Neural-network predictions for possibly hypothetical materials (not simulated directly):

Crystal; Space group; Case; Method; Remark; Result
hexagonal CuI (10-10)/cubic BaTe (100) stack; -; -; ML-r2SCAN+rVV10 with HSE06 band edges; -; VBO (CuI − BaTe) 0.09 eV
trigonal AgScSe₂ (10-12)/tetragonal WSi₂ (101) interface; -; -; ML-r2SCAN+rVV10; this method failed a lab check; work of interfacial separation 1.43 J m-2
amorphous SiNbTaOx (Si:Nb:Ta = 87:10:3); -; -; an ML model of a learned potential; -; density 2.53 g/cc
Ag1 O1 S1 Sc1; #156; -; ML-DFT (r2SCAN); -; r2SCAN-calculated ε_inf 6.90
strontium neodymium iron sulfide SrNdFe₂S₅; #1; -; ML-r2SCAN+U; -; electron effective mass m* 4.5 mₑ
calcium silver germanide CaAg₆Ge₂; #164; -; ML-r2SCAN+rVV10; -; E_f -0.11 eV per atom
Cu2 Ge1 S4 Sr1; #154; As_Ge; ML-r2SCAN with HSE06 band edges; further charges may be stable; (0/−) defect level above the top of the valence band 1.43 eV
PbHfO₃/NaSbO₃ heterostructure, coherently strained to (001)-oriented LSAT; -; -; an ML model of a dielectric-dependent hybrid+SOC; this method failed a lab check; CBO (NaSbO₃ − PbHfO₃) -1.31 eV
Hf4GaC3; P63/mmc; -; ML-DFT (r2SCAN); -; shear elastic modulus 144 GPa
Nb2TcCo; Fm-3m; (111) surface; ML-DFT (r2SCAN); -; electron work function 3.82 eV
amorphous Si–As–Te (22 at.% Si, 49 at.% As and 29 at.% Te); -; -; ML-r2SCAN+rVV10; a learned potential made the glass; density 4.54 g/cc
InAlSb (In content 43.75%)/Hg₀.₁₂₅Cd₀.₈₇₅S₀.₆₈₇₅Se₀.₃₁₂₅ heterostructure, coherently strained to (001)-oriented MgSe; -; -; ML-HSE06+SOC; this method failed a lab check; CBO (Hg₀.₁₂₅Cd₀.₈₇₅S₀.₆₈₇₅Se₀.₃₁₂₅ − In₀.₄₃₇₅Al₀.₅₆₂₅Sb) -1.03 eV